These calculated values have been blurred a little, so none is exact

{"compound": "HfZrO4", "space_group": "Pc", "system": "Ta at a site normally held by Hf paired with N on the O sublattice at nearest-neighbour distance, an ordered alloy", "method": "approximate HSE06", "E(-1/-2) − E_VBM [eV]": 4.66}
{"compound": "monoclinic HfO2", "system": "Si substituting for Hf and the S-on-O substitution side by side", "method": "approximate HSE06", "remark": "S_O–Si_Hf(+4) has rearranged away from the named sites; a level of S_O–Si_Hf may be missing", "fixed-charge binding energy (q = +4) [eV]": 3.23}
{"compound": "alpha-quartz SiO2", "space_group": "P3221", "system": "Al replacing a Si atom paired with an extra, interstitial K atom", "method": "approximate HSE06", "binding energy (positive if they attract) (Al_Si(0) + K_i(+1) → Al_Si–K_i(+1)) [eV]": 0.61}
{"compound": "germanium", "system": "Li interstitial in the +1 charge state", "method": "approximate HSE06", "migration enthalpy (in all three dimensions) [eV]": 0.8}
{"compound": "silicon", "system": "C on Si's site next to interstitial O", "method": "approximate HSE06", "binding energy (attraction positive) for C_Si(0) + O_i(0) → C_Si–O_i(0) [eV]": 0.82}
{"compound": "wurtzite GaN", "system": "nearest-neighbour configuration of one Al atom in place of a host Ga atom and Cd at a site normally held by Ga", "method": "approximate HSE06", "fixed-charge binding energy (q = -1) [eV]": -0.04}
{"compound": "rhombohedral LaAlO3", "space_group": "R-3c", "system": "complex of Ca occupying one La site and the Sr_La substitutional defect at nearest-neighbour separation", "method": "approximate HSE06", "0/-1 ionization level above the VBM [eV]": 0.79}
{"compound": "rutile TiO2", "space_group": "P42/mnm", "system": "complex of magnesium at a titanium site and a hydrogen atom at an interstitial site", "method": "approximate HSE06", "remark": "sensitive to the host's soft mode", "binding energy for E_F pinned at mid-gap [eV]": 0.04}